Surrogate-model predictions

| compound | method | remark | work per unit area to separate the interface into two free surfaces [J/m2] |
|---|---|---|---|
| PdSb2(100) [Pa-3]/LaS(100) [Fm-3m] interface | ML-predicted r2SCAN+rVV10 | - | 1.4 |
| ZrB2(10-11) [P6/mmm]/Ir2Si(010) [Pnma] interface | ML-predicted r2SCAN+rVV10 | - | 4.2 |
| P-6m2 NbN(10-11) on R-3m NaInS2(10-11) | ML-predicted r2SCAN+rVV10 | this method failed a lab check: work of separation | 1.9 |
| Ni(100) [Fm-3m]/CuPN2(110) [I-42d] interface | ML-predicted r2SCAN+rVV10 | this method failed a lab check: work of separation | 3 |